Estimates for ideal, clean interfaces

* Fd-3m Bi2Ru2O7 (110)/Pm-3m BaSnO3 (110) interface: ML-estimated r2SCAN+rVV10 (remark: this method failed a lab check: work of separation) work of separation per unit area 2.13 J/m^2
* P6_3/mmc Zr3Al3C5 (0001)/C2/m HgCdO2 (010) interface: ML-estimated r2SCAN+rVV10 (remark: this method failed a lab check: work of separation) work of separation per unit area 3.07 J/m^2
* Fddd BaAu2P4 (001)/F-43m ZnS (110) interface: ML-estimated r2SCAN+rVV10 work of separation per unit area 0.9 J/m^2
* Fm-3m DyH2(110) on P42/mnm MoO2(001): ML-estimated r2SCAN+rVV10 work of separation per unit area 2.54 J/m^2
* I-42d CuInSe2 (101)/R-3m GaGeTe (0001) interface: ML-estimated r2SCAN+rVV10 work of separation per unit area 0.22 J/m^2
* P-31m SrSb2O6 (10-11)/Cmcm BaCu4S3 (010) interface: ML-estimated r2SCAN+rVV10 work of separation per unit area 0.88 J/m^2
* Pm-3m YPd3 (111)/P3_121 GeO2 (10-10) interface: ML-estimated r2SCAN+rVV10 (remark: this method failed a lab check: work of separation) work of separation per unit area 3.09 J/m^2
* R-3m MoB2(01-12) on Pnma PdGe(011): ML-estimated r2SCAN+rVV10 work of separation per unit area 2.52 J/m^2
* Li (110)/BaWO4 (101) interface: ML-estimated r2SCAN+rVV10 (remark: this method failed a lab check: a work of adhesion's change between two substrates) interface separation energy 0.72 J/m^2
* Pm-3m LaCd (100)/P2_13 CoSi (100) interface: ML-estimated r2SCAN+rVV10 work of separation per unit area 3.07 J/m^2
* P-3m1 Ag2F(01-11) on P-62m Pd2Ge(11-21): ML-estimated r2SCAN+rVV10 work of separation per unit area 1.61 J/m^2
* Pnnm Pd2B(110) on Fm-3m Ir(111): ML-estimated r2SCAN+rVV10 work of separation per unit area 3.45 J/m^2
* I4/mmm Y2BiO2(103) on I4/mmm Hf3Te2(001): ML-estimated r2SCAN+rVV10 work of separation per unit area 0.43 J/m^2
* Cmce KO(110) on P213 RuSi(110): ML-estimated r2SCAN+rVV10 work of separation per unit area 1.47 J/m^2
* Fm-3m HfB12 (100)/P-1 HfZrO4 (001) [baddeleyite (001)] interface: ML-estimated r2SCAN+rVV10 (remark: this method failed a lab check: work of separation) work of separation per unit area 2.5 J/m^2
* Be (0001)/WC-ended W2C (110) interface: ML-estimated r2SCAN+rVV10 (remark: this method has passed no lab check, and failed one on pairs that react) interface separation energy 3.75 J/m^2